Estimates from a network trained on simulations for known or invented materials.

When Cu2WS7 (copper tungsten sulfide) (space group No. 8) is calculated with ML-r2SCAN meta-GGA, the electronic permittivity by r2SCAN is 6.12.
When amorphous Ta35Nb32Ti24Si9 oxide is calculated with ML-r²SCAN+rVV10 (remark: a learned potential made the glass), the Young's modulus is 84 GPa.
We ran ML-RPBE on the (110) surface of V2Li3 (space group I4/mmm) and found that its adsorption energy of H by RPBE is -0.68 eV.
We ran ML-r²SCAN with HSE06 band edges on La on Sr's site in Sr6ScAl(BO3)6 (space group R-3) (remark: further charges may be stable) and found that its transition level above valence band (0/-1) is 6.10 eV.
We ran ML-r2SCAN meta-GGA on amorphous 25.8Al2O3·50.3HfO2·23.9TiO2 (remark: a learned potential made the glass) and found that its static dielectric constant is 16.1.
When amorphous 70MgO·30SiO2 is calculated with ML-r2SCAN meta-GGA (remark: a learned potential made the glass), the static dielectric constant is 8.4.
We ran ML-r²SCAN+rVV10 on a dilute Te solute in Rh (space group No. 12) and found that its heat of solution from its element is 0.44 eV.
We ran ML-r²SCAN with HSE06 band edges on V3Pd on ZnO (000-1) (remark: this method failed a lab check) and found that its electron barrier is 0.19 eV.